# Output of a DFT surrogate for possibly hypothetical materials (not simulated directly)

Q: What does ML-DFT-r2SCAN give for Ca3Cu4Si4 in Immm, #71?
A: The CIE L* is 71.

Task: estimate the ML-DFT-r2SCAN result for MgTi4 in I4/m, #87.
Answer: elastic constant C13 71 GPa

Q: What does ML-r2SCAN+rVV10 give for cubic SrO(100) with a tetragonal RuIn3(100) overlayer, fit 2?
A: The interface dipole is 2.3 eV.

Q: What does ML-DFT-r2SCAN give for MoNaO6Ta in P-31c, #163?
A: The hole-polaron mass m_pol is 10 m₀.